Estimated by a model fitted to DFT

{"formula": "MgAu(110)/ZrC(100)", "xc": "ML-predicted r2SCAN+rVV10", "ideal work of separation [J/m^2]": 1.62}
{"formula": "In(101)/LaOBr(001)", "xc": "ML-predicted r2SCAN+rVV10", "remark": "this method failed a lab check: work of separation", "ideal work of separation [J/m^2]": 0.25}
{"formula": "I4/m Nb5Te4(110) on P63/mmc Cd(10-11)", "xc": "ML-predicted r2SCAN+rVV10", "ideal work of separation [J/m^2]": 0.89}
{"formula": "Pm-3m Ti3InN(111) on P-31m PbSb2O6(11-20)", "xc": "ML-predicted r2SCAN+rVV10", "remark": "this method failed a lab check: work of separation", "ideal work of separation [J/m^2]": 4.7}
{"formula": "Pnma HfSi(001) on P-3m1 Er2O2Se(0001)", "xc": "ML-predicted r2SCAN+rVV10", "remark": "this method failed a lab check: work of separation", "ideal work of separation [J/m^2]": 1.89}
{"formula": "Pbcn W2C(101) on Pnma BaH2(011)", "xc": "ML-predicted r2SCAN+rVV10", "remark": "this method failed a lab check: work of separation", "ideal work of separation [J/m^2]": 2.28}
{"formula": "V5Si3(101)/HoTl(111)", "xc": "ML-predicted r2SCAN+rVV10", "ideal work of separation [J/m^2]": 2.95}
{"formula": "Co2MnGa(100)/SrSnO3(101)", "xc": "ML-predicted r2SCAN+rVV10", "remark": "this method failed a lab check: work of separation", "ideal work of separation [J/m^2]": 2.69}